# A fitted model's guesses for real and hypothetical materials (not simulated directly)

ML-r²SCAN with spin–orbit coupling gives C6H12Br2GeSe2 (space group Cmc21) a CB spin splitting of 8 meV.

ML-r²SCAN with spin–orbit coupling predicts that Ga27P25N2 (space group P1) has a CB spin splitting of 0 meV.

ML-r²SCAN with spin–orbit coupling gives C18H17ClFNOTe (space group P21) a CB spin splitting of 0 meV.

ML-r²SCAN with spin–orbit coupling gives Sr10Mn5W2Re3O30 (space group C2/m) a CB spin splitting of 0 meV.

ML-r²SCAN with spin–orbit coupling gives ScAl3B4O12 (space group R32) a CB spin splitting of 1 meV.

ML-r²SCAN with spin–orbit coupling gives C20H8Sr2O2 (space group P21/c) a CB spin splitting of 0 meV.

ML-r²SCAN with spin–orbit coupling gives Ba6N3Br2Cl (space group P-3m1) a CB spin splitting of 0 meV.

ML-r²SCAN with spin–orbit coupling predicts that AlBi2F9 (space group P-3m1) has a CB spin splitting of 0 meV.

ML-r²SCAN with spin–orbit coupling predicts that AlBS3 (space group Cmc21) has a CB spin splitting of 0 meV.

ML-r²SCAN with spin–orbit coupling gives LuCaClO6 (space group P-31c) a CB spin splitting of 0 meV.

ML-r²SCAN with spin–orbit coupling gives ZrNa2GeS4 (space group P2/m) a CB spin splitting of 0 meV.

ML-r²SCAN with spin–orbit coupling gives C13H8BrNO3 (space group Pbcm) a CB spin splitting of 0 meV.

ML-r²SCAN with spin–orbit coupling predicts that Al2SrS2Se2 (space group Cccm) has a CB spin splitting of 0 meV.

ML-r²SCAN with spin–orbit coupling gives Ga3Zn4B3O13 (space group P-43n) a CB spin splitting of 0 meV.

ML-r²SCAN with spin–orbit coupling predicts that Na4BaS3 (space group Cmcm) has a CB spin splitting of 0 meV.

ML-r²SCAN with spin–orbit coupling predicts that AuAc4CsO8 (space group Cmmm) has a CB spin splitting of 0 meV.

ML-r²SCAN with spin–orbit coupling gives Nb3BiP6O24 (space group Pc) a CB spin splitting of 4 meV.

ML-r²SCAN with spin–orbit coupling gives C10H9ClS2O (space group P-1) a CB spin splitting of 0 meV.

ML-r²SCAN with spin–orbit coupling gives C5H9NO6Cr2S (space group P1) a CB spin splitting of 0 meV.

ML-r²SCAN with spin–orbit coupling predicts that Na2TmZrO7P (space group P21/m) has a CB spin splitting of 0 meV.

ML-r²SCAN with spin–orbit coupling predicts that Sc2Se3O9 (space group P63/m) has a CB spin splitting of 0 meV.

ML-r²SCAN with spin–orbit coupling predicts that Zn5As4P4 (space group I41/amd) has a CB spin splitting of 0 meV.

ML-r²SCAN with spin–orbit coupling predicts that CuP2O6 (space group P-31m) has a CB spin splitting of 0 meV.

ML-r²SCAN with spin–orbit coupling gives Ag2VO3Cl (space group P312) a CB spin splitting of 0 meV.